All results below come from a machine-learned surrogate that estimates what the named method would give; none is a calculation or measurement. Some random noise has been added.

Here the solute segregation energy (energy with the dopant at its preferred interface site less that with it in the semiconductor) for Zn on the Ge sublattice at the junction of CoSi (FeSi type) and Ge(100) (remark: an idealized interface) is given by ML-predicted r²SCAN as -1.1 eV.
Method: ML-predicted r²SCAN; property: segregation energy (minimum dopant energy over interface sites minus its energy within the semiconductor); structure: substitutional As at the boundary between Ge(110) and a film of HfSi2 (remark: an idealized interface); value: -1.42 eV.
For N on the Si sublattice at the buried interface of WB (relaxed from COD 9008954)-covered Si(100) (remark: an idealized interface), we find the ML-predicted r²SCAN bulk-to-interface transfer energy (dopant energy at the best interface site minus that in the semiconductor) to be -2.7 eV.
For the interface segregation energy (lowest-energy interface site minus semiconductor bulk site) for ScSi on Si(111) with one Ga atom in place of a host Si atom at the interface (remark: an idealized interface), the ML-predicted r²SCAN value is about -0.8 eV.
ML-predicted r²SCAN | Bi on the Ge sublattice at the W/Ge(111) interface (remark: an idealized interface) | interface segregation energy (referenced to the dopant inside the semiconductor, negative if the best interface site attracts it) | about -1.7 eV
As for one Zr atom in an interstitial position at an interface site in the Er5Si3/SiGe(100) stack (remark: an idealized interface), the segregation energy (energy change on moving the dopant from inside the semiconductor to its most stable interface site) with ML-predicted r²SCAN comes out at about -2.7 eV.
With ML-predicted r²SCAN, the interfacial segregation energy (energy at the preferred interface site, taking the semiconductor interior as zero) for interstitial Cr at the interface that Si(100) forms with HfRh (relaxed from COD 1522742) (remark: an idealized interface) is -1.68 eV.
Note that the ML-predicted r²SCAN dopant segregation energy (positive if the dopant prefers the semiconductor interior to every interface site) for the In-on-Si substitution at the plane of contact between Ni4B3 and Si(100) (remark: an idealized interface) is -1.10 eV.
Note on one Ag atom in an interstitial position placed at the Os (hcp)-on-Si(100) interface (remark: an idealized interface): dopant segregation energy with ML-predicted r²SCAN is -1.98 eV.
Within ML-predicted r²SCAN, the interface segregation energy (lowest-energy interface site minus semiconductor bulk site) for a single S interstitial at the interface of Be on Ge(110) (remark: an idealized interface) comes to -1.8 eV.
The ML-predicted r²SCAN result for the dopant segregation energy (best interface site relative to the semiconductor interior, negative if the interface is preferred) of Hf at an interstitial site in the interfacial region of SiO2/Si(100) (remark: an idealized interface; a learned potential made the glass) is -1.04 eV.
The interface segregation energy (lowest-energy interface site minus semiconductor bulk site) obtained with ML-predicted r²SCAN for P substituting for Si at the interface of CaSi on SiGe(100) (remark: an idealized interface) is about -1.82 eV.
Going by ML-predicted r²SCAN, the dopant segregation energy (best interface site relative to the semiconductor interior, negative if the interface is preferred) for Mg substituting for Si where Nb6C5 meets Si(111) (remark: an idealized interface) should be about -3.7 eV.
Method: ML-predicted r²SCAN; property: segregation energy (final minus initial energy as the dopant leaves the semiconductor interior for the best interface site); structure: the Sc_i defect at an interface site in the VIr3 (relaxed from COD 1538096)/SiGe(110) stack (remark: an idealized interface); value: -2.09 eV.
Question: For one Zn atom in an interstitial position at the junction of Rh2P and SiGe(110) (remark: an idealized interface), what is the energy of segregation (dopant at the optimal interface site minus dopant in the semiconductor) in ML-predicted r²SCAN? Answer: about -2.33 eV.
